Estimates for ideal, clean interfaces

## film of orthorhombic HfSi (210) on rhombohedral IrF3 (01-12)
estimated r2SCAN+rVV10 results
remark: this method failed a lab check: work of separation
work per unit area to separate the interface into two free surfaces: 2.57 J m-2

## film of hexagonal Ti2AlC (0001) on tetragonal AlInAs2 (100) [zincblende (110)]
estimated r2SCAN+rVV10 results
remark: this method failed a lab check: work of separation
work per unit area to separate the interface into two free surfaces: 2.81 J m-2

## Im-3m K(110) on Pnma MoO3(100)
estimated r2SCAN+rVV10 results
remark: this method failed a lab check: work of separation
work per unit area to separate the interface into two free surfaces: 2.55 J m-2

## film of cubic PbTe (100) on cubic LaP (100)
estimated r2SCAN+rVV10 results
work per unit area to separate the interface into two free surfaces: 0.67 J m-2

## film of trigonal Ti6O (10-10) on B2 ErMg (100)
estimated r2SCAN+rVV10 results
work per unit area to separate the interface into two free surfaces: 2.78 J m-2

## Ce (001)/tetragonal zirconia-structured ZrO2 (001) interface
estimated r2SCAN+rVV10 results
remark: this method failed a lab check: a work of adhesion's change between two substrates
reversible work per unit area to separate the interface into two free surfaces: 1.89 J m-2

## F-43m AlP(111)A on R-3m Th3N4(0001)
estimated r2SCAN+rVV10 results
work per unit area to separate the interface into two free surfaces: 1.93 J m-2

## Rh (001)/SnO2-terminated BaSnO3 (001) interface
estimated r2SCAN+rVV10 results
remark: this method failed a lab check: a work of adhesion's change between two substrates
reversible work per unit area to separate the interface into two free surfaces: 2.28 J m-2

## film of hexagonal CdS (0001)B on orthorhombic CaBr2 (100)
estimated r2SCAN+rVV10 results
work per unit area to separate the interface into two free surfaces: 0.45 J m-2

## film of bcc W (100) on tetragonal ZrO2 (001)
estimated r2SCAN+rVV10 results
remark: this method failed a lab check: work of separation
work per unit area to separate the interface into two free surfaces: 2.77 J m-2

## film of orthorhombic Si2N2O (100) on aragonite-type NdBO3 (011)
estimated r2SCAN+rVV10 results
work per unit area to separate the interface into two free surfaces: 1.9 J m-2

## film of tetragonal MoSi2 (110) on cubic ZnS (111)B
estimated r2SCAN+rVV10 results
remark: this method failed a lab check: work of separation
work per unit area to separate the interface into two free surfaces: 1.14 J m-2

## P42/nmc ZrO2(100) on Pnma Sr3GeO(001)
estimated r2SCAN+rVV10 results
work per unit area to separate the interface into two free surfaces: 1.22 J m-2

## Au (111)/CaZrO3 (001) interface
estimated r2SCAN+rVV10 results
remark: this method failed a lab check: a work of adhesion's change between two substrates
reversible work per unit area to separate the interface into two free surfaces: 0.86 J m-2

## film of C15 HfMo2 (100) on monoclinic Y2MoO6 (100)
estimated r2SCAN+rVV10 results
remark: this method failed a lab check: work of separation
work per unit area to separate the interface into two free surfaces: 3.41 J m-2

## film of cubic CoSi (110) on hexagonal PtSn (10-11)
estimated r2SCAN+rVV10 results
work per unit area to separate the interface into two free surfaces: 2.61 J m-2